## Zn7GaCu4Ir4 [P4mm, no. 99]
ML-r2SCAN results
ΔEf: -0.2 eV/atom

## AlNi2MoTa8 [Cccm, no. 66]
ML-PBEsol results
ΔEf: -0.2 eV/atom

## Ti27Si2S9 [R-3m, no. 166]
ML-vdW-DF-cx results
ΔEf: -0.9 eV/atom

## Pt3Ir2Ga18Al12 [P4/mmm, no. 123]
ML-r2SCAN results
ΔEf: -0.3 eV/atom

## Ag4Cu3Ga2Cd2Rb [Cmcm, no. 63]
ML-r2SCAN results
ΔEf: 0.0 eV/atom

## ZrAu2Pt2O5 [P2_1/m, no. 11]
ML-r2SCAN results
ΔEf: -1.3 eV/atom

## Sr7La7Al13Si13 [R-3m]
ML-r2SCAN results
ΔEf: -0.6 eV/atom

## Y3I7F [P3m1]
ML-r2SCAN+rVV10 results
ΔEf: -1.9 eV/atom

## HgZnMg4TeS5 [P-1, no. 2]
ML-HSE06 results
ΔEf: -1.2 eV/atom

## AlTiK2GeP3 [C2, no. 5]
ML-r2SCAN+rVV10 results
ΔEf: -0.7 eV/atom

## Al35PbAs18Ga18 [Pm]
ML-r2SCANh results
ΔEf: -0.3 eV/atom

## Li2Ga2Ta4O11(OH)2·H2O [P1, no. 1]
ML-r2SCAN results
ΔEf: -2.3 eV/atom

## LaPtCu [Pmma]
ML-r2SCAN results
ΔEf: -0.8 eV/atom

## SrRh2InGe [P4/nmm]
ML-r2SCAN results
ΔEf: -0.7 eV/atom

## Ta20C19 [C2/m, no. 12]
ML-r2SCAN results
ΔEf: -0.7 eV/atom

## Ga3Ni2La3 [C2/m, no. 12]
ML-r2SCAN results
ΔEf: -0.6 eV/atom

## Ag4Se [I4/m, no. 87]
ML-r2SCAN+rVV10 results
ΔEf: 0.0 eV/atom

## Au2IrY3 [P4/mmm, no. 123]
ML-r2SCAN results
ΔEf: -0.9 eV/atom

## MnBPO6H2 [I-42m, no. 121]
ML-r2SCAN+U results
ΔEf: -2.1 eV/atom

## LaHfFe3Ir6O [I-4m2]
ML-r2SCAN results
ΔEf: -0.7 eV/atom

## NiBaH2O3 [R-3m, no. 166]
ML-r2SCAN results
ΔEf: -1.6 eV/atom

## Bi12O16F5 [P-1]
ML-r2SCAN results
ΔEf: -1.5 eV/atom

## Sr3YB24 [Pmmm]
ML-r2SCAN results
ΔEf: -0.5 eV/atom

## Yb4Ge6MoOs7W [P-6m2, no. 187]
ML-r2SCAN results
ΔEf: -0.3 eV/atom

## PbAgF4 [C2/c]
ML-r2SCAN results
ΔEf: -1.9 eV/atom

## MgTi2CuO6 [P61]
ML-HSE06+D3 results
ΔEf: -2.6 eV/atom

## Sr2MnAs2O6 [C2/m]
ML-r2SCAN+U results
ΔEf: -2.2 eV/atom

## AuZn2Al [Fmmm]
ML-r2SCAN results
ΔEf: -0.1 eV/atom

## TaSr2O4 [I4/mmm, no. 139]
ML-r2SCAN+rVV10 results
ΔEf: -3.1 eV/atom

## Sr8PmBr2N4Cl5 [P21]
ML-r2SCAN+rVV10 results
ΔEf: -2.0 eV/atom

## Cr2NdLiO8 [I-4m2, no. 119]
ML-r2SCAN results
ΔEf: -2.4 eV/atom

## GaPSbSe [R3m, no. 160]
ML-HSE06+D3 results
ΔEf: -0.2 eV/atom